These calculated values have been blurred a little, so none is exact

monoclinic ZrO2, nearest-neighbor Cl_{O}–C_{O} pair; approximate HSE (remark: a level of C_O–Cl_O may be missing); transition level below conduction band (-1/-2) -0.24 eV